Surrogate-model predictions

rutile GeO2, Zr(Ge)-Vac(Ge)
functional: estimated HSE06
remark: shallow levels aren't counted
(2-/3-) defect level above the top of the valence band: 1.84 eV

α-quartz SiO2 in P3221, Ag on Si's site next to Cu on Si's site
functional: ML-estimated HSE06
remark: shallow levels aren't counted
(-/2-) defect level above the top of the valence band: 2.66 eV

cubic Y2O3 in Ia-3, O on Y's site next to interstitial Cl
functional: ML-HSE06
remark: shallow levels aren't counted
(2+/+) defect level above the top of the valence band: 1.57 eV

beta-Ga2O3 in C2/m, #12, Ge(Ga)-Ga(i)
functional: ML-HSE06
remark: shallow levels aren't counted
(2+/0) defect level above the top of the valence band: 4 eV

h-BN in P63/mmc, #194, Sc(B)-Ta(B)
functional: estimated HSE06
remark: shallow levels aren't counted
(-/2-) defect level above the top of the valence band: 5.18 eV

ferroelectric orthorhombic HfO2, Lu(Hf)-P(O)
functional: ML-HSE06
remark: shallow levels aren't counted
(4+/2+) defect level above the top of the valence band: 2.2 eV

hexagonal GaN, Re(Ga)-Sr(Ga)
functional: ML-HSE06
remark: shallow levels aren't counted
(2+/+) defect level above the top of the valence band: 1.14 eV

4H-SiC in P63mc, #186, Mo(C)-N(Si)
functional: surrogate HSE06
remark: shallow levels aren't counted
(0/-) defect level above the top of the valence band: 2.53 eV

ZnTe in F-43m, Mg on Zn's site next to interstitial C
functional: estimated HSE06
remark: shallow levels aren't counted
(2+/+) defect level above the top of the valence band: 0.28 eV

alpha-Al2O3, Be(Al)-Li(Al)
functional: surrogate HSE06
remark: shallow levels aren't counted
(+/0) defect level above the top of the valence band: 0.87 eV

beta-Si3N4, As(N)-Hf(Si)
functional: surrogate HSE06
remark: shallow levels aren't counted
(2+/+) defect level above the top of the valence band: 0.96 eV

ordered Hf0.5Zr0.5O2 in Pc, #7, Zn(Hf)-Zn(Zr), an ordered alloy
functional: estimated HSE06
remark: shallow levels aren't counted
(2+/+) defect level above the top of the valence band: 0.34 eV